Formula  Space group  Functional  Longitudinal acoustic velocity [km s⁻¹]
tetragonal Hf3CrTa4  P4/mmm  ML-r2SCAN  3.97
rhombohedral Al3Zn5Sb2Pt5  R3  ML-r2SCAN  4.34
orthorhombic WTl2O4  Pnma  ML-r2SCAN  2.07
tetragonal RhNb8  I4/mmm  ML-r2SCAN  5.42
trigonal IrSc2BaSi  P-3  ML-r2SCAN  3.93
orthorhombic Li2SiSeS2  Cmc21  ML-r2SCAN  4.98
CdY2O4  Fd-3m  ML-r2SCAN  6.00
tetragonal RhTiCr2  I4/m  ML-r2SCAN  5.72
orthorhombic Cu3Mg4Sr2Sb  Cmc21  ML-r2SCAN  4.15
tetragonal Sc4Fe8Nb  I4/mmm  ML-r2SCAN  5.70
rhombohedral ZrY2PbO6  R3  ML-r2SCAN  5.55
Li2MgSnSe4  I-42m  ML-r2SCAN  3.75
monoclinic K3TeF7  Cm  ML-r2SCAN  3.53
hexagonal Mg2Sr  P63/mmc  ML-r2SCAN  4.65
monoclinic V2FeKO7  P21  ML-r²SCAN+U  5.11
monoclinic SrHfAs2O8  C2/m  ML-r2SCAN  4.54